Estimates for ideal, clean interfaces

Task: estimate the ML-r²SCAN+rVV10 result for a film of R-3m Ca2AsI(0001) on P21/c La2SiO5(100).
Answer: work of separation per unit area 0.25 J m⁻²

Q: What does ML-r²SCAN+rVV10 give for the Hf(0001)/V-terminated SrVO3(001) interface (remark: this method has passed no lab check, and failed one on pairs that react)?
A: The interface separation energy is 3.56 J m⁻².

Q: What does ML-r²SCAN+rVV10 give for a film of Pm-3m NiAl(110) on Pmmn TaNi3(001)?
A: The work of separation per unit area is 4.02 J m⁻².

Task: estimate the ML-r²SCAN+rVV10 result for I4/mcm W5Si3(100) on I-42m Ag2BaGeS4(001) (remark: this method failed a lab check: work of separation).
Answer: work of separation per unit area 1.44 J m⁻²

Q: What does ML-r²SCAN+rVV10 give for a film of Pm-3m FeCo(110) on P-3m1 La2O3(0001) (remark: this method failed a lab check: work of separation)?
A: The work of separation per unit area is 1.27 J m⁻².

Q: What does ML-r²SCAN+rVV10 give for Fm-3m Pd(111) on I4/m Ti5Te4(110)?
A: The work of separation per unit area is 2.55 J m⁻².

Task: estimate the ML-r²SCAN+rVV10 result for a film of P-3m1 CaZn2As2(10-11) on P4/mmm Ca3BN3(110).
Answer: work of separation per unit area 0.79 J m⁻²

Task: estimate the ML-r²SCAN+rVV10 result for a film of P4/nmm NdOBr(001) on I4/mmm Ba2ZnN2(001).
Answer: work of separation per unit area 0.45 J m⁻²

Q: What does ML-r²SCAN+rVV10 give for the Mo(110)/C49-structured TiSi2(001) interface (remark: this method has passed no lab check, and failed one on pairs that react)?
A: The interface separation energy is 4.07 J m⁻².

Q: What does ML-r²SCAN+rVV10 give for a film of Cmcm YGe(001) on P6/mmm YSi2(11-20)?
A: The work of separation per unit area is 1.45 J m⁻².

Q: What does ML-r²SCAN+rVV10 give for Fm-3m ZrN(100) on Pm-3m NbO(100)?
A: The work of separation per unit area is 2.47 J m⁻².

Task: estimate the ML-r²SCAN+rVV10 result for a film of P-6m2 MoP(10-11) on R-3m Ca2PI(0001) (remark: this method failed a lab check: work of separation).
Answer: work of separation per unit area 0.53 J m⁻²

Q: What does ML-r²SCAN+rVV10 give for a film of F-43m ScNiSb(110) on I-42m NiSi3P4(100)?
A: The work of separation per unit area is 1.83 J m⁻².

Task: estimate the ML-r²SCAN+rVV10 result for a film of I4/mmm Gd2BiO2(001) on I-4 ZnIn2Te4(100) (remark: this method failed a lab check: work of separation).
Answer: work of separation per unit area 1.72 J m⁻²

Q: What does ML-r²SCAN+rVV10 give for a film of Pm-3m PrMg(100) on P63/mmc PtSn(10-10)?
A: The work of separation per unit area is 2.65 J m⁻².

Q: What does ML-r²SCAN+rVV10 give for Pm-3m NbO(110) on Fd-3m PrMg2(100)?
A: The work of separation per unit area is 2.5 J m⁻².

Q: What does ML-r²SCAN+rVV10 give for a film of Fm-3m RbBr(100) on Fm-3m GeTe(100)?
A: The work of separation per unit area is 0.18 J m⁻².

Q: What does ML-r²SCAN+rVV10 give for a film of P4/mbm YB4(100) on Pnma IrGe(011)?
A: The work of separation per unit area is 2.52 J m⁻².

Task: estimate the ML-r²SCAN+rVV10 result for a film of Cmcm Pd3Te2(010) on P42/mnm MoO2(001).
Answer: work of separation per unit area 1.32 J m⁻²

Q: What does ML-r²SCAN+rVV10 give for a film of Fm-3m Rh(100) on Fm-3m Pt(110)?
A: The work of separation per unit area is 4.82 J m⁻².

Q: What does ML-r²SCAN+rVV10 give for a film of P63mc ZnO(10-10) on P-3m1 CaCd2P2(0001)?
A: The work of separation per unit area is 0.96 J m⁻².

Q: What does ML-r²SCAN+rVV10 give for a film of P6/mmm ScB2(10-11) on Pm-3m ErMg(111)?
A: The work of separation per unit area is 2.79 J m⁻².

Task: estimate the ML-r²SCAN+rVV10 result for a film of I4/mcm CoSn2(101) on I4/mcm Ta5Si3(211).
Answer: work of separation per unit area 2.57 J m⁻²

Task: estimate the ML-r²SCAN+rVV10 result for a film of Pnma ZrPtGe(001) on P4/mbm Nb3B2(100).
Answer: work of separation per unit area 3.62 J m⁻²

Task: estimate the ML-r²SCAN+rVV10 result for a film of Pm-3n V3Sn(100) on I4/mmm Ca4As2O(001) (remark: this method failed a lab check: work of separation).
Answer: work of separation per unit area 1.37 J m⁻²

Q: What does ML-r²SCAN+rVV10 give for a film of Fm-3m TbAs(100) on P6/mmm LaGa2(10-11)?
A: The work of separation per unit area is 1.33 J m⁻².

Task: estimate the ML-r²SCAN+rVV10 result for a film of I41/amd BaCu2O2(101) on I4/mcm TlInSe2(211).
Answer: work of separation per unit area 1 J m⁻²

Q: What does ML-r²SCAN+rVV10 give for a film of P-6m2 MoP(0001) on Fm-3m Cu(111)?
A: The work of separation per unit area is 4.04 J m⁻².

Q: What does ML-r²SCAN+rVV10 give for P63/mmc C(0001) on Fd-3m SrPd2(111)?
A: The work of separation per unit area is 0.78 J m⁻².

Task: estimate the ML-r²SCAN+rVV10 result for a film of Fm-3m PaN(100) on P4/nmm TaMoN(001).
Answer: work of separation per unit area 2.31 J m⁻²

Q: What does ML-r²SCAN+rVV10 give for Sb(0001) on SrSnO3(001) (orthorhombic perovskite structure) (remark: this method failed a lab check: a work of adhesion's change between two substrates)?
A: The interface separation energy is 0.62 J m⁻².

Q: What does ML-r²SCAN+rVV10 give for Fm-3m Co2MnSi(111) on Pm-3m ZrRu(100)?
A: The work of separation per unit area is 4.7 J m⁻².